# A fitted model's guesses for possibly hypothetical materials (not calculations)

Crystal; Space group; System; Theory; Remark; Result
KNaLaTaO5; P4/nmm; potassium hopping between interstitial positions, ion charge: 2, path: the easiest; ML-r2SCAN on a learned potential's paths; -; activation energy for migration 0.29 eV
Ag2CdO2; C2/c; -; ML-r2SCAN; -; bulk modulus B0 76 GPa
H2Ni5; C2/c; -; ML-r2SCAN; -; bulk modulus B0 210 GPa
amorphous Fe35Co29B25Ta11; -; -; ML-r2SCAN; a learned potential made the glass; energy of formation ΔEf -0.04 eV per atom
MgRhGe2; P-3m1; -; ML-r2SCAN; -; enthalpy of formation -0.37 eV per atom
MoCr2C3; P-62m; -; ML-r2SCAN; -; average linear thermal expansion coefficient at 300 K 5.0 ppm/K
MnAs2O4; P4_2/mbc; (110) face; ML-r2SCAN+U+rVV10; -; E_vac − E_VBM 5.41 eV
glassy Co77P13C10; -; -; ML-r2SCAN; a learned potential made the glass; energy of formation ΔEf 0.06 eV per atom
Ba5AuPt4; P3m1; -; ML-r2SCAN; -; enthalpy of formation -0.80 eV per atom
Ge32S49Te19 glass; -; -; ML-r2SCAN+rVV10; a learned potential made the glass; Young's modulus E 18.4 GPa
ZrRh3/BAs(001) Schottky junction; -; -; ML-r2SCAN; -; specific interface energy γi 0.56 J m⁻²
BePd5S8; F-43m; (310) face; ML-r2SCAN; -; work function φ 5.57 eV